ML-r²SCAN gives amorphous Ge56Al26Ca18 oxynitride with 23% N (remark: a learned potential made the glass) a formation energy per atom (ΔE_f) of -2.17 eV atom⁻¹.

ML-r2SCAN+D3 gives amorphous germanium-antimony-tellurium-sulfur (26 at.% Ge, 16 at.% Sb, 54 at.% Te and 4 at.% S) (remark: a learned potential made the glass) a formation energy per atom (ΔE_f) of 0.01 eV atom⁻¹.

ML-r²SCAN predicts that a-Sr-Y-Si-O (cation ratio Sr:Y:Si = 60:22:18) (remark: a learned potential made the glass) has a formation energy per atom (ΔE_f) of -3.21 eV atom⁻¹.

ML-r2SCAN+D3 predicts that amorphous germanium-silicon-selenium (8 at.% Ge, 13 at.% Si and 79 at.% Se) (remark: a learned potential made the glass) has a formation energy per atom (ΔE_f) of -0.17 eV atom⁻¹.